Estimates for ideal, clean interfaces

When the TaN(10-11) (P-62m)/K(100) (Im-3m) interface is calculated with ML-predicted r2SCAN+rVV10, the work of separation is 0.92 J/m².